Estimated by a model fitted to DFT

formula	symmetry	system	method	result
c-silicon	-	Pt at a substitutional site next to interstitial vanadium	estimated HSE06	E_b for (Pt_Si-vanadium_i)⁰ formed from Pt_Si⁻ + vanadium_i⁺ (positive = bound) 1.47 eV
ordered Hf0.5Zr0.5O2	No. 7	Ag_Zr–Ba_Hf, alloy with ordered site occupancy	ML-predicted HSE06	E_b for (Ag_Zr-Ba_Hf)⁰ formed from Ag_Zr⁰ + Ba_Hf⁰ (positive = bound) 1.34 eV
rutile tin dioxide	-	Y_Sn–C_i	ML-estimated HSE06	E_b for E_F at midgap (positive = bound) 2.63 eV
β-silicon carbide	-	Ge_Si–O_C	ML-predicted HSE06	E_b for (Ge_Si-O_C)²⁺ formed from Ge_Si⁰ + O_C²⁺ (positive = bound) 0.1 eV